Values estimated by a neural network (not simulated directly).

At the ML-DFT (r2SCAN) level, the (10-11) surface of K2In7 [P-3m1] shows a work function of 3.20 eV.
According to ML-DFT (r2SCAN), a-As$_{57}$Ge$_{21}$Te$_{22}$ (remark: a learned potential made the glass) has a static dielectric constant of 19.7.